Task: estimate the ML-r2SCAN+rVV10 result for C₁₂H₇FO₃ (P1̄).
Answer: m*_DOS,h 7.9 m₀